ML-r2SCAN+rVV10 gives cubic RbF(100) on top of tetragonal AlInP$_{2}$(100) [zincblende (110)] (remark: this method failed a lab check) a work of separation of 0.45 J/m².
ML-r2SCAN+rVV10 predicts that cubic NbC(100) on top of orthorhombic K$_{2}$Se$_{3}$(010) (remark: this method failed a lab check) has a work of separation of 0.78 J/m².
ML-r2SCAN+rVV10 gives bcc Cr(111) on top of tetragonal ZnSnAs$_{2}$(110) (remark: this method failed a lab check) a work of separation of 2.64 J/m².
ML-r2SCAN+rVV10 gives P6/mmm HfB2(0001) on Pnma Cr3C2(001) (remark: this method failed a lab check) a work of separation of 5.81 J/m².
ML-r2SCAN+rVV10 predicts that Fm-3m LiCl(100) on P-4m2 Ga2AsP(112) [zincblende (110)] (remark: this method failed a lab check) has a work of separation of 0.28 J/m².
ML-r2SCAN+rVV10 predicts that tetragonal BaCu$_{2}$O$_{2}$(100) on top of WGe$_{2}$(110) (I4/mmm) (remark: this method failed a lab check) has a work of separation of 1.72 J/m².
ML-r2SCAN+rVV10 predicts that B1 NaI(100) on top of cubic SrTiO$_{3}$(100) (remark: this method failed a lab check) has a work of separation of 0.54 J/m².
ML-r2SCAN+rVV10 predicts that monoclinic As$_{2}$Se$_{3}$(010) on top of orthorhombic CaTiO$_{3}$(010) (remark: this method failed a lab check) has a work of separation of 0.43 J/m².